Surrogate-model predictions

According to ML-estimated r2SCAN+rVV10, Pm-3m PdCu3(110) on P2/c ScNbO4(010) (remark: this method failed a lab check: work of separation) has a work of separation of 1.1 J m⁻².
At the ML-estimated r2SCAN+rVV10 level, P63/mmc Cd(0001) on Fm-3m LaH2(111) shows a work of separation of 1.2 J m⁻².
According to ML-estimated r2SCAN+rVV10, hexagonal C(0001) grown on cubic CdSe(100) (remark: this method failed a lab check: work of separation) has a work of separation of 0.3 J m⁻².
According to ML-estimated r2SCAN+rVV10, Pm-3n Mo3Ga(110) on P41212 SiO2(100) (remark: this method failed a lab check: work of separation) has a work of separation of 3.1 J m⁻².
According to ML-estimated r2SCAN+rVV10, P6/mmm TiB2(0001) on P21/m Ir4Si5(001) has a work of separation of 5.1 J m⁻².
According to ML-estimated r2SCAN+rVV10, Os(0001) grown on SrCuAs(0001) (remark: this method failed a lab check: work of separation) has a work of separation of 1.4 J m⁻².
At the ML-estimated r2SCAN+rVV10 level, Fm-3m Ag(111) on I4/mcm Co2B(101) shows a work of separation of 2.7 J m⁻².
According to ML-estimated r2SCAN+rVV10, NbIr(110) grown on Ni₃Si(100) has a work of separation of 5.4 J m⁻².
At the ML-estimated r2SCAN+rVV10 level, TaRu(101) grown on AlSb(110) (remark: this method failed a lab check: work of separation) shows a work of separation of 2.4 J m⁻².
At the ML-estimated r2SCAN+rVV10 level, V₃B₄(112) grown on Mo₂C(101) shows a work of separation of 4.5 J m⁻².
At the ML-estimated r2SCAN+rVV10 level, CoPt(101) grown on PtTe₂(0001) shows a work of separation of 1.6 J m⁻².
At the ML-estimated r2SCAN+rVV10 level, I4/m Ta4N5(100) on Cmcm TiSi2(001) shows a work of separation of 2.3 J m⁻².